| Compound | Space group | Case | Functional | Remark | Result |
|---|---|---|---|---|---|
| In32CP31 | P-43m | (210)-oriented surface | ML-RPBE | - | adsorption energy of C by RPBE 3.0 eV |
| YAg(110)/Na2S(110) contact | - | - | ML-r2SCAN+rVV10 with HSE06 band edges | this method failed a lab check | electron barrier 0.2 eV |
| HfSi | F-43m | - | ML-HSEsol | - | static dielectric constant 20 |
| Tl2Ga11Ag7Hg14Te37 | Pmm2 | - | ML-r2SCAN | - | electronic permittivity by r2SCAN 12 |